At the ML-r²SCAN level, Sr2Cu3O2Te2 (No. 139) shows an ωp of 1.99 eV. At the ML-r²SCAN level, Sr2CuSn3 (No. 8) shows an ωp of 2.85 eV. According to ML-r²SCAN, BiIn2WTe8 (No. 38) has an ωp of 1.63 eV. According to ML-r²SCAN+rVV10, Fe2Ge12Te18Ru3Rh10 (Cm) has an ωp of 1.03 eV. According to ML-r²SCAN, CaLa4MgFeCo4 (No. 160) has an ωp of 1.71 eV. According to ML-r²SCAN, Zr3PdPt2ZnGa2 (No. 38) has an ωp of 3.31 eV. According to ML-r²SCAN, Ba14Ac28MnSiTc35 (No. 9) has an ωp of 1.20 eV. According to ML-r²SCAN, NiPt5 (C2/m) has an ωp of 5.87 eV.